ML estimates for possibly hypothetical materials (not first-principles results)

| Crystal | Space group | Case | Theory | Remark | Result |
|---|---|---|---|---|---|
| Ca6Y25S3N25 | #194 | - | ML-r2SCAN meta-GGA | - | estimated band gap 0.00 eV |
| SrSi2 | P6/mmm | neutral Si vacancy, Si-rich | ML-r2SCAN meta-GGA | - | formation energy -0.18 eV |
| Os2GaSn3 | #5 | (1 0 0) facet | ML-r2SCAN meta-GGA | - | work function 4.49 eV |
| Ba12Sr18Hf5O40 | Fm-3m | - | ML-r2SCAN meta-GGA | - | electronic permittivity 3.54 |
| Sc7Si3 | #140 | (1 0 1) facet | ML-r2SCAN meta-GGA | - | surface energy 1.39 J/m² |
| Os(0001) in contact with CaWO4(112) | - | - | ML-r²SCAN+rVV10 | this method failed a lab check | work of separation 0.91 J/m² |
| La(111) on LiCl(110) (rock salt structure) | - | - | ML-r²SCAN+rVV10 | this method failed a lab check | work of separation 0.64 J/m² |
| Mg3(BO3)2 | R-3c | Li on Mg's site, in the growth that favours it most | ML-r²SCAN with HSE06 band edges | further charges may be stable | formation energy with Fermi level in mid gap -0.43 eV |
| YLuCoRhO6 | #15 | - | ML-r²SCAN+U | without LO-TO splitting | highest zone-center phonon 659 cm⁻¹ |
| a-Ge25Te68Se7 | - | - | ML-r²SCAN+D3 | a learned potential made the glass | estimated gap without tail states 0.97 eV |
| Sr2Ba2Bi2Cu3O10 | #139 | - | ML-HSE06 hybrid DFT | - | estimated band gap 0.63 eV |
| Ir(110)/1L-ZrNCl junction | - | - | ML-r²SCAN+rVV10 | - | unrelaxed work of separation 0.64 J/m² |
| Si0.8Ti0.2O2 gate dielectric on 1L-MoS2 | - | - | ML-r²SCAN with hybrid band edges | a learned potential made the glass; this method failed a lab check | electron barrier 1.86 eV |
| P213 RuSi(100) on a P21/c TaON(11-1) substrate | - | - | ML-r²SCAN+rVV10 | this method failed a lab check | work of separation 1.91 J/m² |
| Ca2CuPd2 | #71 | - | ML-r2SCAN meta-GGA | - | phonon-limited resistivity at 300 K 7.0 μΩ cm |
| Ag(001) on Pd2Si(10−11) (Fe2P structure) | - | - | ML-r²SCAN+rVV10 | this method failed a lab check | work of separation 2.15 J/m² |
| Y2TiO5 | #15 | - | ML-r2SCAN meta-GGA | without LO-TO splitting | highest zone-center phonon 778 cm⁻¹ |
| Pnma MgB4(101)/Cmcm Sr3Sn2O7(100) interface | - | - | ML-r²SCAN+rVV10 with HSE06 band edges | - | valence offset (film less substrate) 4.27 eV |
| GeSiAs2 | #6 | (1 0 0) facet | ML-r²SCAN+rVV10 | - | surface energy 0.16 J/m² |
| Tc-doped Ti at 800 K | - | - | ML-r2SCAN meta-GGA | - | free energy of segregation to grain boundaries -0.44 eV |
| Cd3Sb2O8 | #4 | (1 0 0) facet | ML-r2SCAN meta-GGA | - | surface energy 0.87 J/m² |
| LaSi2/AlN(0001) | - | - | ML-r²SCAN with HSE06 band edges | this method failed a lab check | electron barrier 1.91 eV |
| LiBaP | #189 | - | ML-r²SCAN and r²SCAN+rVV10 | - | static dielectric constant 18.6 |
| Pd(001) in contact with PbO(001) | - | - | ML-r²SCAN+rVV10 | this method failed a lab check | work of separation 1.35 J/m² |